Estimates, from a fitted model

Columns: ML-estimated lattice constant [Å]; ML-estimated Debye temperature Θ_D [K]; ML-estimated thermal conductivity [W m⁻¹ K⁻¹]; ML-estimated atomic volume [Å³]; ML-estimated linear thermal expansion coefficient [×10⁻⁶ K⁻¹]
LuNi0.96Mn0.04Bi (F-43m, #216) | 6.67 248 3.02 21 11.6
Li2AlRu (Fm-3m, #225) | 5.997 366 45.8 14.1 18.4
BO (R3m, #160) | 3.392 638 64 10.9 10.4
B4CBr6O (R3m, #160) | 10.69 155 2.51 26 26.0
Pt0.5S2Br0.5 (P-3m1, #164) | 7.36 181 6.2 24 20.9
Pt7Sb6Yb4 (Im-3m, #229) | 6.62 193 10.0 21 13.1
KTiS2 (R-3m, #166) | 3.607 355 1.99 21 19.2
Cr0.7Co2.3Al (I-4m2, #119) | 5.659 477 12.3 11.8 12.0
Fm-3m Sc0.89V0.11N0.85O0.12 | 5.780 716 7.5 11.4 8.9
Mg3SrGa8O16 (P63mc, #186) | 6.68 515 4.55 11.4 7.8
Cd2Rh3Se2 (R-3m, #166) | 6.57 241 8.8 18.1 12.5
Cr0.85Pd0.15Te2 (P-3m1, #164) | 4.643 188 4.00 25 13.7
P-3m1 H12PbCl2O14 | 7.82 263 0.94 10.4 32.6
P-31c Al5Ru6 | 3.473 480 62 13.4 9.0
Yb2SiN2O2 (P-3m1, #164) | 5.291 436 6.6 12.7 6.6
Dy2Ni12As7 (P63/m, #176) | 9.13 339 5.4 13.8 12.9